Rough figures, taken from calculations and perturbed at random.

Using approximate HSE06 with spin–orbit coupling, we find that the conduction band step from CdS0.625Te0.375 to Zn0.5625Mg0.4375Te for the interface of CdTe0.375S0.625 with Mg0.4375Zn0.5625Te (substrate: CdS0.625Te0.375(001)) is 1.4 eV.
Within the approximate r²SCAN+rVV10 with HSE06 band edges approximation, the conduction band step from MoTe2 to BiOBr for BiOBr on MoTe2 takes the value about -1.0 eV.
The approximate r²SCAN+rVV10 with HSE06 band edges data give the valence band step from CrN to Al4CO4 for the aluminum tetraoxycarbide (010)/chromium nitride (100) heterojunction as -2.42 eV.
The predicted complex binding energy for neutral pair from neutral constituents (positive = bound) for Ca on La's site next to a vacancy of La in rhombohedral LaAlO3 (R-3c) (remark: the host may rearrange around Ca_La–v_La(0)), using approximate HSE06, is 1.1 eV.
The value we adopt for the approximate r²SCAN+rVV10 work of interfacial separation per unit area of a film of molybdenum(110) on potassium tantalate (110) (remark: this method failed a lab check: a work of adhesion's change between two substrates) is about 1.48 J/m².
For interstitial Mo (Mo_i) diffusion in ordered zinc-blende In0.5Ga0.5As (2+ charge state, unpaired electrons: 2) (remark: The search reached its limit of time before it had tried every likely hop, so a lower path is likelier than usual; If the spin changes on the way, to 4 unpaired electrons, the barrier in r2SCAN could be as low as 0.62 eV; If the spin changes on the way, to 4 unpaired electrons, the barrier in HSE06 could be as low as 0.62 eV), the approximate HSE06 migration energy in the (0 0 1) plane is about 0.64 eV.
The entry for Si on Hf's site next to Si on Hf's site in monoclinic HfO2 (P21/c) records the approximate HSE06 complex binding energy for neutral pair from neutral constituents (positive = bound) as about 0.89 eV.
Within approximate r²SCAN with HSE06 band edges, the hole injection barrier for the ErGa2–4H-SiC(0001) interface (remark: this method failed its lab check; 4f levels left out) comes to about 1.63 eV.
With exchange and correlation described by approximate HSE06, the ΔEm for 3D migration for interstitial W (W_i) diffusion in bixbyite Y2O3 (2+ charge state, unpaired electrons: 2) is 2.55 eV.
Method: approximate r²SCAN+rVV10 with HSE06 band edges; property: conduction band step from PtSe2 to HfSe3; structure: the hafnium triselenide/platinum diselenide vdW heterojunction; value: -0.26 eV.
Applied to vacancy-mediated Ga diffusion on the Ag sublattice in fcc Ag, approximate r2SCAN gives the formation energy ΔEf per vacancy as about 0.68 eV.
[approximate HSE06] The migration energy in the (0 0 1) plane for interstitial Fe (Fe_i) diffusion in wurtzite GaN (1+ charge state, unpaired electrons: 3) is about 0.74 eV.
Property: migration barrier ΔEm in all three dimensions (upper limit); system: interstitial C (C_i) diffusion in ordered zinc-blende In0.5Ga0.5As (neutral charge state, unpaired electrons: 2) (remark: The search reached its limit of time before it had tried every likely hop, so a lower path is likelier than usual; In r2SCAN, with 0 unpaired electrons, a form that isn't compact lies up to 0.2 eV below the one that the barrier counts from; In r2SCAN, at the highest saddle, a mostly filled level lies 0.22 eV above the host's conduction edge, so with that method's gap the defect may not hold this charge there; In HSE06 the form with 0 unpaired electrons is 0.08 eV lower, and its own barrier is 0.68 eV); approximate r2SCAN value: about 1.86 eV.
For a system consisting of B for Ge in plane 1 (site 6, with 1 Ti, 1 Ge and 2 Si as neighbours) at a contact of amorphous Ti0.50(Si,Ge)0.50 on Si0.5Ge0.5, wide sample 6, the approximate r²SCAN (VASP, relaxed) ΔE_seg (bulk reference) is about 0.45 eV.
The interfacial segregation energy relative to bulk Si0.25Ge0.75 for interstitial H at the Ge/Si0.25Ge0.75(001) interface (1.59×10¹⁴ per cm²) (remark: the alloy is an ordered stand-in), according to approximate HSE06, is 0.1 eV.
